{"compound": "CoVTeO₆", "space_group": "Fdd2", "method": "ML-r2SCAN+U", "highest magnetic moment on any atom [μ_B]": 2.63}
{"compound": "Co₂PtCu₂", "space_group": "Cmmm", "method": "ML-r²SCAN", "highest magnetic moment on any atom [μ_B]": 1.99}
{"compound": "KMnHSe", "space_group": "P3m1", "method": "ML-r2SCAN+rVV10", "highest magnetic moment on any atom [μ_B]": 4.0}
{"compound": "Fe₆AgCuAl₈", "space_group": "P4/mmm", "method": "ML-r²SCAN", "highest magnetic moment on any atom [μ_B]": 2.16}